monoclinic BCuF5 (space group C2/c, no. 15); ML-hybrid DFT (HSE06); optical dielectric constant 2.0
GaGeAs (space group R-3m); ML-DFT (r2SCAN); electronic dielectric permittivity ε_el (r2SCAN meta-GGA) 14
tetragonal AgBS2 (space group I-42d, no. 122); ML-HSE06+D3; optical dielectric constant 6.6
H2Si4C4O (space group R-3m); ML-DFT (r2SCAN); optical dielectric constant 4.4